Surrogate-model predictions

hexagonal Be(0001)/PuBr3-type DyCl3(021) interface | estimated r²SCAN+rVV10 (remark: this method failed a lab check: work of separation) | ideal work of separation (W_sep): 0.3 J m-2
hexagonal Ta3AlC2(0001)/cubic CsF(100) interface | estimated r²SCAN+rVV10 (remark: this method failed a lab check: work of separation) | ideal work of separation (W_sep): 0.3 J m-2
orthorhombic ScGe(010)/rhombohedral LaCuO2(01-12) interface | estimated r²SCAN+rVV10 (remark: this method failed a lab check: work of separation) | ideal work of separation (W_sep): 1.6 J m-2
R3m NiS(02-21) on Pm-3m NbIr3(110) | estimated r²SCAN+rVV10 | ideal work of separation (W_sep): 3.3 J m-2
LaPO4(010)/Tl(0001) interface | estimated r²SCAN+rVV10 (remark: this method failed a lab check: a work of adhesion's change between two substrates) | separation work: 0.4 J m-2
full-Heusler Co2MnGe(110)/orthorhombic FeSe2(101) interface | estimated r²SCAN+rVV10 (remark: this method failed a lab check: work of separation) | ideal work of separation (W_sep): 2 J m-2
face-centered cubic Rh(110)/orthorhombic TlF(001) interface | estimated r²SCAN+rVV10 (remark: this method failed a lab check: work of separation) | ideal work of separation (W_sep): 1.1 J m-2
hexagonal YB2(10-10)/trigonal HfSe2(0001) interface | estimated r²SCAN+rVV10 (remark: this method failed a lab check: work of separation) | ideal work of separation (W_sep): 1.7 J m-2
ZrSi(111)/Sn(100) interface | estimated r²SCAN+rVV10 (remark: this method has passed no lab check, and failed one on pairs that react) | separation work: 1.6 J m-2
t-ZrO2(001)/trirutile-type MgTa2O6(101) interface | estimated r²SCAN+rVV10 | ideal work of separation (W_sep): 1.5 J m-2
rhombohedral CaPtF6(01-12)/cubic PbTe(110) interface | estimated r²SCAN+rVV10 | ideal work of separation (W_sep): 0.5 J m-2
tetragonal Hf2Ge(101)/hexagonal Nb3S4(11-20) interface | estimated r²SCAN+rVV10 | ideal work of separation (W_sep): 1.8 J m-2
hexagonal Zr5Al3C(10-10)/cubic Pd3Sn(110) interface | estimated r²SCAN+rVV10 | ideal work of separation (W_sep): 3.8 J m-2
tetragonal Sn(101)/cubic AlP(111)B interface | estimated r²SCAN+rVV10 (remark: this method failed a lab check: work of separation) | ideal work of separation (W_sep): 1 J m-2
rhombohedral Ni3C(10-14)/tetragonal TaO2(110) interface | estimated r²SCAN+rVV10 | ideal work of separation (W_sep): 2.4 J m-2
rhombohedral HgIn(01-12)/monoclinic Cu6Sn5(100) interface | estimated r²SCAN+rVV10 | ideal work of separation (W_sep): 1.4 J m-2